Pm-3m ScPd3(111) on P-3m1 MgI2(0001) by ML-r²SCAN+rVV10 with HSE06 band edges (remark: this method failed a lab check) -> n-type Schottky barrier 0.90 eV
(1 0 0) CuInZrTe<sub>2</sub>S surface in Pnma by ML-r²SCAN+rVV10 -> E<sub>vac</sub> − E<sub>VBM</sub> 4.46 eV
amorphous Al78Lu11Hf11 oxide by ML-r²SCAN+rVV10 (remark: a learned potential made the glass) -> mass density 4.86 g/cm³
GeSnAs<sub>2</sub> in I-42d, tin self-interstitial by ML-r²SCAN with HSE06 band edges (remark: further charges may be stable) -> (0/-) CTL above the VBM 0.40 eV